Estimated by a model fitted to DFT

ML-r2SCAN+rVV10 predicts that tetragonal platinum(II) sulfide (110) grown on orthorhombic calcium hydride (001) has a separation work of 2.44 J/m2.
ML-r2SCAN+rVV10 gives η′-Cu6Sn5(110) grown on cubic TaIr3(110) a separation work of 4.05 J/m2.
ML-r2SCAN+rVV10 gives cubic BaNbO3(100) grown on bcc molybdenum(100) a separation work of 2.92 J/m2.
ML-r2SCAN+rVV10 gives Fm-3m TbTe(100) on Fm-3m YH2(111) a separation work of 0.96 J/m2.
ML-r2SCAN+rVV10 predicts that rhombohedral bismuth telluride (0001) grown on cubic indium arsenide (111)A has a separation work of 0.35 J/m2.
ML-r2SCAN+rVV10 predicts that AlB2-type ThNi2(10-11) grown on γ′-Cu3Al(021) has a separation work of 2.88 J/m2.
ML-r2SCAN+rVV10 gives R-3 Pd20Te7(01-12) on Pm-3m ZrIr3(100) a separation work of 3.77 J/m2.
ML-r2SCAN+rVV10 gives R-3c Zr3O(10-11) on I-4 Cu2ZnSnS4(100) (remark: this method failed a lab check: work of separation) a separation work of 3.48 J/m2.